Machine-learning estimates, not calculations

- 3C-SiC in F-43m, C on Si's site next to interstitial Cr: surrogate HSE06 (remark: shallow levels aren't counted) (3+/2+) charge transition level below the CBM 1.83 eV
- cubic BAs, Mo on B's site next to Zn on B's site: ML-estimated HSE06 binding energy Eb for neutral pair from neutral constituents (> 0 is attractive) 1.66 eV
- monoclinic hafnium dioxide in P2_1/c, Nb_Hf-Ti_Hf associate: ML-estimated HSE06 binding energy Eb for (Nb_Hf–Ti_Hf)¹⁻ formed from Nb_Hf⁰ + Ti_Hf¹⁻ (> 0 is attractive) 0.09 eV
- zincblende gallium(III) arsenide, Si_Ga-Be_i associate: surrogate HSE06 binding energy Eb for (Si_Ga–Be_i)¹⁺ formed from Si_Ga¹⁺ + Be_i⁰ (> 0 is attractive) 0.4 eV
- diamond-cubic germanium, In_Ge-Na_i associate: estimated HSE06 binding energy Eb for (In_Ge–Na_i)⁰ formed from In_Ge¹⁻ + Na_i¹⁺ (> 0 is attractive) 0.42 eV
- bixbyite indium sesquioxide, Be_In-F_O associate: ML-predicted HSE06 (remark: shallow levels aren't counted) (1+/0) charge transition level above the VBM 0.75 eV
- 2H-MoS2 in P63/mmc, Sb on Mo's site next to Ti on Mo's site: ML-predicted HSE06 binding energy Eb for neutral pair from neutral constituents (> 0 is attractive) 0.08 eV
- h-BN in P63/mmc, C on N's site next to Hf on B's site: ML-predicted HSE06 binding energy Eb for EF at midgap (> 0 is attractive) 1.75 eV
- α-gallium(III) nitride, Va_Ga-N_i associate: ML-estimated HSE06 binding energy Eb for EF at the VBM (> 0 is attractive) 3.54 eV
- argutite (germanium oxide), complex of oxygen-site silicon and interstitial vanadium: estimated HSE06 binding energy Eb for (Si_O–vanadium_i)⁸⁺ formed from Si_O⁵⁺ + vanadium_i³⁺ (> 0 is attractive) -2.72 eV
- rhombohedral perovskite lanthanum aluminum oxide, Ga_Al-Va_Al associate: surrogate HSE06 binding energy Eb for EF at the VBM (> 0 is attractive) -0.09 eV
- sinoite (disilicon dinitride oxide), C_Si-S_N associate: surrogate HSE06 binding energy Eb for (C_Si–S_N)¹⁻ formed from C_Si⁰ + S_N¹⁻ (> 0 is attractive) 2.74 eV
- carbon in Fd-3m, B_C-Cu_i associate: estimated HSE06 binding energy Eb for (B_C–Cu_i)⁰ formed from B_C¹⁻ + Cu_i¹⁺ (> 0 is attractive) 1.64 eV
- zirconium orthosilicate in I4_1/amd, Sr_Si-Co_i associate: surrogate HSE06 binding energy Eb for (Sr_Si–Co_i)³⁺ formed from Sr_Si¹⁺ + Co_i²⁺ (> 0 is attractive) 0.63 eV
- β-silicon nitride, C_Si-C_i associate: estimated HSE06 binding energy Eb for (C_Si–C_i)¹⁻ formed from C_Si⁰ + C_i¹⁻ (> 0 is attractive) 2.98 eV
- ordered Hf0.5Zr0.5O2 in Pc, Ta_Hf-Zn_Hf associate, ordered arrangement of the alloy atoms: ML-predicted HSE06 (remark: shallow levels aren't counted) (2+/1+) charge transition level above the VBM 0.46 eV
- rutile SnO2 in P42/mnm, Te on O's site next to a vacancy of Sn: estimated HSE06 binding energy Eb for (Te_O–Va_Sn)⁰ formed from Te_O⁰ + Va_Sn⁰ (> 0 is attractive) 4.99 eV
- wurtzite aluminum nitride in P6_3mc, Ag_Al-Ag_Al associate: estimated HSE06 binding energy Eb for (Ag_Al–Ag_Al)⁴⁻ formed from Ag_Al²⁻ + Ag_Al²⁻ (> 0 is attractive) -1.71 eV
- beta-gallia, B_Ga-In_Ga associate: ML-HSE06 (remark: shallow levels aren't counted) (1+/0) charge transition level above the VBM 0.59 eV
- periclase (magnesia), As_Mg-Lu_Mg associate: surrogate HSE06 binding energy Eb for (As_Mg–Lu_Mg)²⁺ formed from As_Mg¹⁺ + Lu_Mg¹⁺ (> 0 is attractive) -0.16 eV
- alpha-quartz silicon dioxide, complex of interstitial sodium and interstitial vanadium: estimated HSE06 (remark: shallow levels aren't counted) (0/1-) charge transition level above the VBM 7.59 eV
- tetragonal SrTiO3 in I4/mcm, Fe on Ti's site next to interstitial Li: surrogate HSE06 (remark: shallow levels aren't counted) (3+/2+) charge transition level above the VBM 0.37 eV
- cubic scandium(III) oxide in Ia-3, Re_Sc-Cl_i associate: ML-HSE06 binding energy Eb for (Re_Sc–Cl_i)³⁺ formed from Re_Sc²⁺ + Cl_i¹⁺ (> 0 is attractive) -0.18 eV
- diamond cubic silicon, B_Si-Ni_Si associate: ML-estimated HSE06 (remark: shallow levels aren't counted) (0/1-) charge transition level above the VBM 0.63 eV